Calculated results with some random noise added

When a vacant Hf site paired with F incorporated on the O sublattice in HfO2 in Pca2_1 is calculated with approximate HSE (remark: F_O–v_Hf can rearrange into a lower defect), the transition level (-1/-3) above Ev is 1.4 eV.

We ran approximate r²SCAN on migration of the Fe interstitial in orthorhombic Si2N2O (q=+2, unpaired electrons: 4) and found that its migration barrier along [0 0 1] is 0.64 eV.

When C on O's site next to Zr on Ga's site in beta-Ga2O3 in C2/m is calculated with approximate HSE, the transition level (+1/-1) above Ev is 3.47 eV.

When C incorporated on the B sublattice paired with Be incorporated on the B sublattice in hexagonal BN is calculated with approximate HSE, the acceptor level (0/-1) above Ev is 5.46 eV.

We ran approximate HSE on C on Si's site next to P on Si's site in 4H-SiC in P63mc and found that its Eb (EF at the VBM, positive = bound) is -0.07 eV.

We ran approximate HSE on F on O's site next to Sr on Hf's site in HfZrO4 in Pc (an ordered alloy) and found that its Eb (EF at midgap, positive = bound) is 1.22 eV.

We ran approximate HSE on interstitial H paired with Be incorporated on the Al sublattice in AlN and found that its transition level (0/-2) above Ev is 4.54 eV.

We ran approximate HSE on Si incorporated on the Ga sublattice paired with Ca incorporated on the Ga sublattice in GaN and found that its Eb (EF at the CBM, positive = bound) is 0.43 eV.

We ran approximate HSE on P on Si's site next to Ti on Hf's site in HfSiO4 in I41/amd and found that its donor level (+1/0) above Ev is 3.13 eV.

When migration of the H interstitial in GaAs (q=+1) is calculated with approximate HSE, the energy barrier for three-dimensional migration is 0.92 eV.

When N incorporated on the O sublattice paired with Al incorporated on the Zn sublattice in InGaZnO4 in P2/m (modeled as an ordered alloy) is calculated with approximate HSE (remark: Al_Zn–N_O(+5) has rearranged away from the named sites; Al_Zn–N_O(+5) may not be converged; the host may rearrange around Al_Zn–N_O(+5); N_O(+4) may not be converged), the Eb ((Al_Zn-N_O)^+5 formed from Al_Zn^+1 + N_O^+4, positive = bound) is -2.06 eV.

We ran approximate HSE on Ca incorporated on the Zr sublattice paired with C incorporated on the O sublattice in monoclinic ZrO2 and found that its transition level (-2/-4) below Ec is 1.38 eV.

We ran approximate HSE on a vacant P site paired with S incorporated on the P sublattice in InP and found that its Eb ((S_P-Va_P)^+2 formed from S_P^+1 + Va_P^+1, positive = bound) is -0.03 eV.

We ran approximate HSE on a vacant O site paired with Ti incorporated on the Mg sublattice in MgO and found that its triple donor level (+3/+2) above Ev is 2.44 eV.

We ran approximate HSE on Mg on Sc's site next to a vacancy of Sc in cubic Sc2O3 in Ia-3 (remark: Mg_Sc–v_Sc(+1) can rearrange into a lower defect; the host may rearrange around Mg_Sc–v_Sc(+1)) and found that its donor level (+1/0) above Ev is 0.84 eV.

When Mg on Al's site next to N on O's site in rhombohedral LaAlO3 in R-3c is calculated with approximate HSE, the triple donor level (+3/+2) above Ev is 1.37 eV.

We ran approximate r²SCAN on migration of the Cl interstitial in Ge (q=+1) and found that its energy barrier for three-dimensional migration is 1.54 eV.

When migration of the Si interstitial in CdTe (q=+2) is calculated with approximate r²SCAN, the energy barrier for three-dimensional migration is 0.69 eV.

We ran approximate HSE on Mg incorporated on the Cu sublattice paired with Cl incorporated on the O sublattice in Cu2O in Pn-3m (remark: Cl_O–Mg_Cu(0) can rearrange into a lower defect; Cl_O–Mg_Cu can rearrange into a lower defect) and found that its Eb (neutral defects, positive = bound) is 1.52 eV.